Estimates for ideal, clean interfaces

Q: What does ML-r2SCAN+rVV10 give for Pm-3m Ti3AlC(100) on P4/mmm CoPt(100)?
A: The interfacial work of separation is 4.64 J m-2.